These calculated values have been blurred a little, so none is exact

{"compound": "fluorite-type calcium fluoride", "space_group": "Fm-3m", "system": "Ta_{i} migration, doubly positive, unpaired electrons: 1", "method": "approximate DFT (r2SCAN)", "migration barrier (in all three dimensions) [eV]": 3.16}
{"compound": "Y3Al5O12", "space_group": "Ia-3d", "system": "S migration by the vacancy mechanism, garnet, on O's site, paired with a vacancy of O, charge +2", "method": "approximate DFT (r2SCAN)", "migration barrier (in all three dimensions) [eV]": 2.34}
{"compound": "zinc blende indium phosphide", "space_group": "F-43m", "system": "O_{i} migration, net charge 0", "method": "approximate hybrid DFT (HSE06)", "migration barrier (in all three dimensions) [eV]": 2.74}
{"compound": "rutile titanium dioxide", "space_group": "P42/mnm", "system": "vacancy-mediated Cl diffusion on the O sublattice, triply positive", "method": "approximate DFT (r2SCAN)", "migration barrier (in all three dimensions) [eV]": 1.93}
{"compound": "wurtzite gallium nitride", "space_group": "P63mc", "system": "Fe_{i} migration, singly positive, unpaired electrons: 3", "method": "approximate hybrid DFT (HSE06)", "migration barrier (within the (0 0 1) plane) [eV]": 0.55}
{"compound": "TiSi2", "space_group": "Fddd", "system": "He migration by the interstitial mechanism, C54", "method": "approximate DFT (r2SCAN)", "migration barrier (in all three dimensions) [eV]": 0.01}
{"compound": "bixbyite scandium oxide", "space_group": "Ia-3", "system": "Ag_{i} migration, singly positive", "method": "approximate DFT (r2SCAN)", "migration barrier (in all three dimensions) [eV]": 1.01}
{"compound": "monoclinic hafnium oxide", "space_group": "P21/c", "system": "vacancy-mediated F diffusion on the O sublattice, triply positive", "method": "approximate DFT (r2SCAN)", "remark": "The guest and the vacancy have formal charges of one sign, so they may repel, and be kept together only by the definition", "migration barrier (within the (1 0 0) plane) [eV]": 1.08}
{"compound": "SrTiO3", "space_group": "I4/mcm", "system": "Ru migration by the interstitial mechanism, tetragonal, charge +1, unpaired electrons: 1", "method": "approximate DFT (r2SCAN)", "remark": "The search reached its limit of time before it had tried every likely hop, so a lower path is likelier than usual; The lowest form's or the saddle's largest moves, in the smaller cell and then in HSE06, add up to over 0.8 Å, so HSE06's value is less sure", "migration barrier (in all three dimensions) [eV]": 1.74}
{"compound": "bulk 2H-tungsten diselenide", "space_group": "P63/mmc", "system": "Zn_{i} migration, net charge 0", "method": "approximate DFT (r2SCAN)", "migration barrier (within the (0 0 1) plane) [eV]": 0.93}
{"compound": "rock salt titanium nitride", "space_group": "Fm-3m", "system": "B_{i} migration", "method": "approximate DFT (r2SCAN)", "migration barrier (in all three dimensions) [eV]": 1.08}
{"compound": "tetragonal zirconia", "space_group": "P42/nmc", "system": "vacancy-mediated Y diffusion on the Zr sublattice, net charge -5", "method": "approximate DFT (r2SCAN)", "remark": "r2SCAN's barrier changed by -0.88 eV from the smaller supercell to the larger, so it may not be converged in the cell's size; The guest and the vacancy have formal charges of one sign, so they may repel, and be kept together only by the definition; With this defect the whole of the smaller supercell can distort from the tetragonal structure, and fall in r2SCAN by 0.9 eV; The lowest form's or the saddle's largest moves, in the smaller cell and then in HSE06, add up to over 0.8 Å, so HSE06's value is less sure", "migration barrier (within the (0 0 1) plane) [eV]": 3.02}
{"compound": "BAs", "space_group": "F-43m", "system": "Br migration by the interstitial mechanism, zinc-blende, charge +1", "method": "approximate hybrid DFT (HSE06)", "migration barrier (in all three dimensions) [eV]": 1.45}
{"compound": "bixbyite indium oxide", "space_group": "Ia-3", "system": "Cu_{i} migration, doubly positive, unpaired electrons: 1", "method": "approximate hybrid DFT (HSE06)", "migration barrier (in all three dimensions) [eV]": 0.63}
{"compound": "InGaAs2", "space_group": "P-4m2", "system": "H migration by the interstitial mechanism, ordered zinc-blende, charge +1", "method": "approximate DFT (r2SCAN)", "migration barrier (along [0 1 0]) [eV]": 0.06}
{"compound": "β-silicon nitride", "space_group": "P63/m", "system": "Mg_{i} migration, doubly positive", "method": "approximate DFT (r2SCAN)", "migration barrier (along [0 0 1]) [eV]": 0.26}
{"compound": "GaP", "space_group": "F-43m", "system": "Mg migration by the vacancy mechanism, zinc-blende, on Ga's site, paired with a vacancy of Ga, charge -4", "method": "approximate DFT (r2SCAN)", "remark": "The guest and the vacancy have formal charges of one sign, so they may repel, and be kept together only by the definition; In r2SCAN a form with the empty site further from the guest, or the host further rearranged, lies up to 0.3 eV below the lowest compact form; The r2SCAN search in 216 sites also met a path whose top is at only about 1.8 eV", "migration barrier (in all three dimensions) [eV]": 2.27}
{"compound": "SnO", "space_group": "P4/nmm", "system": "Al migration by the interstitial mechanism, tetragonal, charge +1", "method": "approximate DFT (r2SCAN)", "remark": "r2SCAN's barrier changed by +0.39 eV from the smaller supercell to the larger, so it may not be converged in the cell's size", "migration barrier (within the (0 0 1) plane) [eV]": 1.97}
{"compound": "zinc blende ZnTe", "space_group": "F-43m", "system": "Sn_{i} migration, net charge 0", "method": "approximate hybrid DFT (HSE06)", "migration barrier (in all three dimensions) [eV]": 0.59}
{"compound": "ZnSe", "space_group": "F-43m", "system": "Be migration by the interstitial mechanism, zinc-blende, charge +2", "method": "approximate hybrid DFT (HSE06)", "migration barrier (in all three dimensions) [eV]": 1.19}
{"compound": "α-quartz silica", "space_group": "P3221", "system": "Ar_{i} migration, net charge 0", "method": "approximate DFT (r2SCAN)", "migration barrier (along [0 0 1]) [eV]": 0.1}
{"compound": "Ir", "space_group": "Fm-3m", "system": "Nb migration by the vacancy mechanism, fcc, on Ir's site, paired with a vacancy of Ir", "method": "approximate DFT (r2SCAN)", "migration barrier (in all three dimensions) [eV]": 2.32}
{"compound": "Al", "space_group": "Fm-3m", "system": "N migration by the interstitial mechanism, fcc", "method": "approximate DFT (r2SCAN)", "migration barrier (in all three dimensions) [eV]": 1.22}
{"compound": "SiC", "space_group": "F-43m", "system": "B migration by the interstitial mechanism, 3C, charge +1", "method": "approximate DFT (r2SCAN)", "remark": "The lowest form's or the saddle's largest moves, in the smaller cell and then in HSE06, add up to over 0.8 Å, so HSE06's value is less sure", "migration barrier (in all three dimensions) [eV]": 0.65}
{"compound": "ordered ferroelectric Hf0.5Zr0.5O2", "space_group": "Pc", "system": "B_{i} migration, triply positive", "method": "approximate hybrid DFT (HSE06)", "migration barrier (along [1 0 0]) [eV]": 0.83}
{"compound": "bcc molybdenum", "space_group": "Im-3m", "system": "vacancy-mediated Ti diffusion on the Mo sublattice", "method": "approximate DFT (r2SCAN)", "migration barrier (in all three dimensions) [eV]": 1.1}
{"compound": "θ-alumina", "space_group": "C2/m", "system": "H_{i} migration, singly negative", "method": "approximate DFT (r2SCAN)", "migration barrier (along [0 1 0]) [eV]": 1.22}
{"compound": "rock salt titanium carbide", "space_group": "Fm-3m", "system": "F_{i} migration", "method": "approximate DFT (r2SCAN)", "migration barrier (in all three dimensions) [eV]": 5.12}
{"compound": "MgO", "space_group": "Fm-3m", "system": "Ga migration by the interstitial mechanism, rock-salt, charge +3", "method": "approximate DFT (r2SCAN)", "migration barrier (in all three dimensions) [eV]": 1.33}
{"compound": "zinc blende ZnS", "space_group": "F-43m", "system": "B_{i} migration, triply positive", "method": "approximate DFT (r2SCAN)", "migration barrier (in all three dimensions) [eV]": 0.95}
{"compound": "Y2O3", "space_group": "Ia-3", "system": "Ge migration by the interstitial mechanism, bixbyite, charge 0", "method": "approximate hybrid DFT (HSE06)", "migration barrier (in all three dimensions) [eV]": 0.99}
{"compound": "fcc copper", "space_group": "Fm-3m", "system": "vacancy-mediated Al diffusion on the Cu sublattice", "method": "approximate DFT (r2SCAN)", "migration barrier (in all three dimensions) [eV]": 0.46}